crystal	symmetry	method	result
orthorhombic MgRuPtGa	Pmmm	ML-r²SCAN	spectral width of the indefinite-permittivity range 0.000 eV
tetragonal ordered IrGa$_{0.75}$Al$_{0.25}$	P4/mmm	ML-r²SCAN	reflectance at a wavelength of 450 nm 44.0 %
La2Pd3Pt3	Pmmm	ML-r²SCAN	cohesive energy per atom 5.56 eV per atom
orthorhombic VCu$_{6}$Al$_{5}$	Cmmm	ML-r²SCAN	largest spin magnetic moment in an atom-centered sphere 1.66 μB